Estimates for ideal, clean interfaces

surrogate r²SCAN+rVV10 gives P4/mmm MnPt(001)/P6$_3$mc MoN(10$\bar{1}$0) an ideal work of separation of 3.79 J/m^2.

surrogate r²SCAN+rVV10 gives Pnma Ru$_2$Si(001)/Pnma SrNbO$_3$(101) an ideal work of separation of 2.68 J/m^2.

surrogate r²SCAN+rVV10 gives Pnma Cs$_2$S(001)/Pnnm FeAs$_2$(010) an ideal work of separation of 0.43 J/m^2.

surrogate r²SCAN+rVV10 predicts that Fm-3m CaF2(110) on Fm-3m Cs2PbCl6(110) has an ideal work of separation of 0.19 J/m^2.